These calculated values have been blurred a little, so none is exact

{"compound": "CuAu-type InGaAs2", "system": "complex of the Sn_In substitutional defect and the C-on-As substitution at nearest-neighbour separation, an ordered alloy", "method": "approximate HSE06", "energy released by the reaction C_As(-1) + Sn_In(+1) → C_As–Sn_In(0) [eV]": 0.43}
{"compound": "baddeleyite-type HfO2", "system": "Ba_Hf-Nb_Hf complex", "method": "approximate HSE06", "defect-pair binding energy for Ba_Hf(-2) + Nb_Hf(-1) → Ba_Hf–Nb_Hf(-3) [eV]": 0.13}
{"compound": "HfZrO4", "space_group": "Pc", "system": "empty Hf lattice site paired with Ta substituting for Hf at nearest-neighbour distance, an ordered alloy", "method": "approximate HSE06", "remark": "the host may rearrange around Ta_Hf–v_Hf(+1); v_Hf(0) can rearrange into a lower defect; the host may rearrange around v_Hf(0); v_Hf can rearrange into a lower defect", "association energy for Ta_Hf(+1) + v_Hf(0) → Ta_Hf–v_Hf(+1) [eV]": 0.53}
{"compound": "monoclinic ZrO2", "system": "Cl on O's site next to Y on Zr's site", "method": "approximate HSE06", "binding energy for Cl_O(0) + Y_Zr(-1) → Cl_O–Y_Zr(-1) [eV]": 0.38}